Compound, Method, Remark, Change in threshold voltage [V]
amorphous SiO2/HfO2 gate stack with 50% Ac–50% Tc oxide dipole layer, ML-DFT (r2SCAN), a learned potential made the glass; this method failed a lab check; the HfO2 is largely crystalline, -0.491
amorphous SiO2/HfO2 gate stack with 75% B–25% Ta oxide dipole layer, ML-DFT (r2SCAN), a learned potential made the glass; this method failed a lab check; the HfO2 is largely crystalline, -0.218
amorphous SiO2/HfO2 gate stack with 50% Ca–50% Sc oxide dipole layer, ML-DFT (r2SCAN), a learned potential made the glass; this method failed a lab check; the HfO2 is largely crystalline, -0.524
amorphous SiO2/HfO2 gate stack with 75% Ca–25% P oxide dipole layer, ML-DFT (r2SCAN), a learned potential made the glass; this method failed a lab check; the HfO2 is largely crystalline, -0.708